Machine-learning estimates, not calculations

When Al-terminated 312 MAX-structured titanium aluminum carbide 312 (0001) with an osmium (0001) overlayer is calculated with ML-estimated r2SCAN+rVV10 (remark: this method has passed no lab check, and failed one on pairs that react), the work of separation is 4.44 J/m².
We ran ML-estimated r2SCAN+rVV10 on P3121 BeF2(01-11) on F-43m InSb(110) and found that its work of separation is 0.57 J/m².
When hexagonal InGaO3 (0001) on rhombohedral boron subphosphide (0001) is calculated with ML-estimated r2SCAN+rVV10, the work of separation is 3.12 J/m².
When orthorhombic palladium diselenide (001) on orthorhombic osmium diphosphide (101) is calculated with ML-estimated r2SCAN+rVV10, the work of separation is 1.29 J/m².
We ran ML-estimated r2SCAN+rVV10 on P42/mnm MoO2(100) on P63/mmc Ru(0001) and found that its work of separation is 2.39 J/m².
When cubic scandium dodecaboride (111) on cubic lithium (110) is calculated with ML-estimated r2SCAN+rVV10, the work of separation is 3.72 J/m².
We ran ML-estimated r2SCAN+rVV10 on cubic HfW2 (100) on cubic vanadium dihydride (111) and found that its work of separation is 3.61 J/m².
When cubic potassium hydride (100) on tetragonal CaGeN2 (001) is calculated with ML-estimated r2SCAN+rVV10, the work of separation is 1.08 J/m².
We ran ML-estimated r2SCAN+rVV10 on cubic cobalt(II) oxide (100) on cubic aluminum arsenide (100) and found that its work of separation is 1.43 J/m².
We ran ML-estimated r2SCAN+rVV10 on tetragonal InGaSb2 (112) [zincblende (110)] on orthorhombic calcium chloride (110) and found that its work of separation is 0.24 J/m².
When orthorhombic Mg2PN3 (100) on tetragonal cadmium tin arsenide (110) is calculated with ML-estimated r2SCAN+rVV10, the work of separation is 0.58 J/m².
When hexagonal SrIn2P2 (0001) on orthorhombic Ag2BaSnS4 (100) is calculated with ML-estimated r2SCAN+rVV10, the work of separation is 1.19 J/m².